Estimates for ideal, clean interfaces

Cu3Au (111) in contact with quartz-type SiO2 (0001)
functional: ML-predicted r2SCAN+rVV10
remark: this method failed a lab check: a work of adhesion's change between two substrates
work of separation W_sep: 0.45 J m-2